ML-r²SCAN predicts that monoclinic K₂TiO₂S [C2/c, monoclinic] has a B0 of 38.6 GPa.
ML-r²SCAN predicts that monoclinic BaSi₇N₁₀ [Pc, monoclinic] has a B0 of 174 GPa.
ML-r²SCAN predicts that Ti2CoPt [P2/m] has a B0 of 174 GPa.
ML-r²SCAN gives Sc6PdGa2 [Immm] a B0 of 77 GPa.
ML-r2SCAN+rVV10 gives Pd2Te3S [P63mc] a B0 of 54 GPa.
ML-r2SCAN+U predicts that orthorhombic RbFeMoO₅ [Pnma, orthorhombic] has a B0 of 29.7 GPa.
ML-r²SCAN gives Sc4Ti2C5 [C2/m] a B0 of 147 GPa.
ML-r²SCAN gives rhombohedral YAg₂Sn₂ [R3m, rhombohedral] a B0 of 73 GPa.